# Approximate values from a learned model

When amorphous Si52P48 oxide is calculated with ML-r²SCAN+rVV10 (remark: a learned potential made the glass), the density ρ is 2.39 g/cm3.